Machine-learning estimates, not calculations

Task: estimate the ML-predicted r2SCAN+rVV10 result for a film of TiSe (10-10) on TaNi$_{3}$ (010).
Answer: work of separation (WoS) 3.11 J m⁻²

Task: estimate the ML-predicted r2SCAN+rVV10 result for a film of LaMg$_{3}$ (111) on RbCaF$_{3}$ (110) (remark: this method failed a lab check: work of separation).
Answer: work of separation (WoS) 0.73 J m⁻²

Task: estimate the ML-predicted r2SCAN+rVV10 result for Fm-3m Ag(111) on I4/mcm CoSn2(100).
Answer: work of separation (WoS) 1.57 J m⁻²

Q: What does ML-predicted r2SCAN+rVV10 give for a film of C-type Pr$_{2}$O$_{3}$ (110) on Cu$_{3}$VS$_{4}$ (110)?
A: The work of separation (WoS) is 1.31 J m⁻².

Task: estimate the ML-predicted r2SCAN+rVV10 result for a film of CuAu$_{3}$ (100) on BaHBr (001) (remark: this method failed a lab check: work of separation).
Answer: work of separation (WoS) 0.55 J m⁻²

Task: estimate the ML-predicted r2SCAN+rVV10 result for Fm-3m SrTe(100) on Fm-3m PbS(100).
Answer: work of separation (WoS) 0.42 J m⁻²

Q: What does ML-predicted r2SCAN+rVV10 give for Im-3m V(110) on P63mc ZnO(10-10) (remark: this method failed a lab check: work of separation)?
A: The work of separation (WoS) is 3.01 J m⁻².

Q: What does ML-predicted r2SCAN+rVV10 give for a film of TiAl (101) on Ru (0001)?
A: The work of separation (WoS) is 4.94 J m⁻².

Task: estimate the ML-predicted r2SCAN+rVV10 result for a film of Zr (0001) on InP (110) (remark: this method failed a lab check: work of separation).
Answer: work of separation (WoS) 2.85 J m⁻²

Q: What does ML-predicted r2SCAN+rVV10 give for a film of NdPt$_{2}$ (100) on ZrGe$_{2}$ (001)?
A: The work of separation (WoS) is 2.72 J m⁻².

Task: estimate the ML-predicted r2SCAN+rVV10 result for a film of Sr$_{2}$TiO$_{4}$ (001) on Xe (100).
Answer: work of separation (WoS) 0.18 J m⁻²

Task: estimate the ML-predicted r2SCAN+rVV10 result for a film of Re (0001) on ZnSe (100) (remark: this method failed a lab check: work of separation).
Answer: work of separation (WoS) 2.02 J m⁻²

Q: What does ML-predicted r2SCAN+rVV10 give for P4/mcc NbTe4(100) on Pmn21 AgCd2GaS4(100) (remark: this method failed a lab check: work of separation)?
A: The work of separation (WoS) is 0.48 J m⁻².

Q: What does ML-predicted r2SCAN+rVV10 give for a tetragonal ZrSiS(001)/tetragonal K₂PtCl₄(201) stack (remark: this method failed a lab check: work of separation)?
A: The work of separation (WoS) is 0.28 J m⁻².

Q: What does ML-predicted r2SCAN+rVV10 give for a film of Sb (0001) on Au$_{2}$O$_{3}$ (100) (remark: this method failed a lab check: work of separation)?
A: The work of separation (WoS) is 2.36 J m⁻².

Q: What does ML-predicted r2SCAN+rVV10 give for a film of VN (100) on InSb (100) (remark: this method failed a lab check: work of separation)?
A: The work of separation (WoS) is 0.76 J m⁻².